Task: estimate the ML-r2SCAN+rVV10 and r2SCAN result for ZnIn$_3$AsS$_4$ (space group P1).
Answer: maximum e$_{31}$,f of a clamped film 0.298 C/m2

Q: What does ML-r²SCAN give for BaCaAl$_2$Si$_2$N$_6$ (space group P1)?
A: The maximum e$_{31}$,f of a clamped film is 0.75 C/m2.

Task: estimate the ML-r²SCAN result for K$_3$MnCrO$_8$ (space group R3m).
Answer: maximum e$_{31}$,f of a clamped film 0.087 C/m2

Task: estimate the ML-r2SCAN+rVV10 and r2SCAN result for Cd$_5$Te$_4$Se (space group R3m).
Answer: maximum e$_{31}$,f of a clamped film 0.111 C/m2

Q: What does ML-r²SCAN give for SrIn$_2$O$_3$F$_2$ (space group P31m)?
A: The maximum e$_{31}$,f of a clamped film is 0.80 C/m2.

Q: What does ML-r²SCAN give for GaAlO$_2$ (space group Ima2)?
A: The maximum e$_{31}$,f of a clamped film is 0.79 C/m2.

Task: estimate the ML-r2SCAN+rVV10 and r2SCAN result for AgCdAlTe$_3$ (space group P$\bar{4}$).
Answer: maximum e$_{31}$,f of a clamped film 0.131 C/m2

Q: What does ML-r2SCAN+rVV10 and r2SCAN give for MgCaSn$_2$P$_4$ (space group I$\bar{4}$)?
A: The maximum e$_{31}$,f of a clamped film is 0.74 C/m2.

Task: estimate the ML-r2SCAN+rVV10 and r2SCAN result for W$_2$OS$_3$ (space group Pm).
Answer: maximum e$_{31}$,f of a clamped film 0.251 C/m2

Task: estimate the ML-r2SCAN+rVV10 and r2SCAN result for HgCd4Te5 (space group R3m).
Answer: maximum e$_{31}$,f of a clamped film 0.105 C/m2

Q: What does ML-r2SCAN+U and HSE06 give for ZnLaFeWO$_6$ (space group P1)?
A: The maximum e$_{31}$,f of a clamped film is 0.73 C/m2.

Q: What does ML-r2SCAN+rVV10 and r2SCAN give for Cd$_6$Ge$_4$Te$_8$SeO (space group P1)?
A: The maximum e$_{31}$,f of a clamped film is 0.38 C/m2.

Task: estimate the ML-r²SCAN result for lithium hexafluorogermanate (space group P321).
Answer: maximum e$_{31}$,f of a clamped film 0.130 C/m2

Task: estimate the ML-r²SCAN result for La$_8$ScSb$_7$S$_{24}$ (space group Pna2$_1$).
Answer: maximum e$_{31}$,f of a clamped film 0.60 C/m2

Task: estimate the ML-r²SCAN result for Ba$_4$Zn$_3$Cl$_{14}$ (space group P$\bar{6}$2m).
Answer: maximum e$_{31}$,f of a clamped film 0.274 C/m2

Task: estimate the ML-r²SCAN result for PZT 75/25 (space group Cm).
Answer: maximum e$_{31}$,f of a clamped film 8.4 C/m2

Task: estimate the ML-r²SCAN result for Sc$_5$AgS$_8$ (space group I$\bar{4}$).
Answer: maximum e$_{31}$,f of a clamped film 0.56 C/m2

Q: What does ML-r²SCAN give for lithium hexafluorosilicate (space group P321)?
A: The maximum e$_{31}$,f of a clamped film is 0.133 C/m2.

Task: estimate the ML-r2SCAN+rVV10 and r2SCAN result for Ca$_2$MgSb$_2$ (space group Cmc2$_1$).
Answer: maximum e$_{31}$,f of a clamped film 1.12 C/m2

Q: What does ML-r²SCAN give for BaSbTaO$_6$ (space group P312)?
A: The maximum e$_{31}$,f of a clamped film is 0.282 C/m2.

Q: What does ML-r²SCAN give for Y$_4$Ga$_6$Ge$_5$O$_{25}$ (space group P2$_1$)?
A: The maximum e$_{31}$,f of a clamped film is 0.42 C/m2.

Q: What does ML-r²SCAN give for CoSbS (space group P213)?
A: The maximum e$_{31}$,f of a clamped film is 0.110 C/m2.

Q: What does ML-r2SCAN and HSE06 give for Mg(AlH$_4$)$_2$ (space group Amm2)?
A: The maximum e$_{31}$,f of a clamped film is 0.141 C/m2.

Task: estimate the ML-r2SCAN+U and HSE06 result for MnCoV$_4$O$_{12}$ (space group P1).
Answer: maximum e$_{31}$,f of a clamped film 0.225 C/m2